Within ML-DFT-r2SCAN, tetragonal Co-Ni-Be compound CoNi₄Be₈ in I4/mmm is found to have a cohesive energy with spin-orbit coupling of 4.39 eV/atom.

Within ML-DFT-r2SCAN, La2Ga4RhIr in Amm2 is found to have a colour CIELAB (L*) of 76.8.

tetragonal Nb-Mo compound Nb₂Mo₃ in I4/mmm was studied in ML-DFT-r2SCAN, where its magnetic moment equals 0.000 μB per atom.

cubic Y-Co-Ir compound YCo₄Ir in F-43m was studied in ML-DFT-r2SCAN, where its absorption of a small sphere in water (700 to 1350 nm) equals 3.96 μm²/μm³.

Within ML-DFT-r2SCAN, monoclinic Ti-Mn-Ga compound TiMn₄Ga in C2/m is found to have a states at the Fermi level of 0.586 per eV per atom.

Within ML-DFT-r2SCAN, Sr3Ni6InB2 in R-3m is found to have a states at the Fermi level of 0.504 per eV per atom.

Within ML-DFT-r2SCAN, V3Au in Pm-3n is found to have a mean phonon frequency of 181 cm-1.

Within ML-DFT-r2SCAN, tetragonal CeGe₂Al₂ in I4/mmm is found to have a wavelength (dip in reflectance) of 506 nm.

johachidolite CaAlB₃O₇ (300 K) was studied in ML-DFT-r2SCAN, where its tunnelling percent of conductivity equals 7.5.

Within ML-DFT-r2SCAN, orthorhombic gold indium telluride AuIn₂Te in Pmn2₁ is found to have a sunlight absorbed by an opaque piece of 41.0 %.

Within ML-r²SCAN+U, Mg2I3ClO16 in C2 is found to have a magnetic moment of 0.000 μB per atom.

Within ML-DFT-r2SCAN, orthorhombic yttrium zinc boride Y₂ZnB₃ in Pmm2 is found to have a density of 5.38 g/cm³.